{"formula": "tetragonal BaTiO₃(100) with a tetragonal Sn(100) overlayer", "xc": "ML-r²SCAN+rVV10 with HSE06 band edges", "remark": "this method failed a lab check", "electron barrier [eV]": 0.2}